According to ML-r2SCAN meta-GGA, Mg$_{3}$Zr$_{2}$Mn$_{2}$ [C2/m] has an interband contribution to ε$_{2}$ at 1.25 eV of 33.